Calculated results with some random noise added

When a single Ni interstitial in the first coordination shell of S at a site normally held by Si in diamond cubic Si is calculated with approximate HSE06, the transition level above valence band (+1/0) is 1.05 eV.

We ran approximate HSE06 on the Cd_Ga-Li_Ga complex in wurtzite GaN (remark: the host may rearrange around Cd_Ga–Li_Ga(+1); the host may rearrange around Cd_Ga–Li_Ga(0)) and found that its +1/0 transition level relative to the CBM (downward) is 2.74 eV.